A fitted model's guesses for possibly hypothetical materials:

C20H14Br2O2 [No. 2] | ML-r2SCAN+rVV10 | effective mass of electrons 5.2 m0